{"formula": "MoRu on amorphous SiO2", "xc": "ML-DFT-r2SCAN", "remark": "a learned potential made the glass", "unrelaxed work of separation [J/m²]": 1.34}
{"formula": "Bi3Co/a-Al2O3, with 7 O/nm² at the interface", "xc": "ML-DFT-r2SCAN", "remark": "a learned potential made the glass", "unrelaxed work of separation [J/m²]": 1.81}
{"formula": "crystalline W3Al/a-HfSiO4, with 2 O/nm² at the interface", "xc": "ML-DFT-r2SCAN", "remark": "a learned potential made the glass", "unrelaxed work of separation [J/m²]": 1.67}
{"formula": "Sc on amorphous Al2O3 with 7 O/nm² between them", "xc": "ML-DFT-r2SCAN", "remark": "a learned potential made the glass", "unrelaxed work of separation [J/m²]": 2.84}